Rough figures, taken from calculations and perturbed at random

{"compound": "α-Al2O3", "system": "N_O-N_O complex", "method": "approximate HSE06", "fixed-charge binding energy for N_O(+1) + N_O(+1) → N_O–N_O(+2) [eV]": 2.83}
{"compound": "monoclinic Ga2O3", "system": "nearest-neighbour pair of one H atom in an interstitial position and an extra O atom between lattice sites", "method": "approximate HSE06", "binding energy (positive if they attract) (H_i(+1) + O_i(-2) → H_i–O_i(-1)) [eV]": 2.03}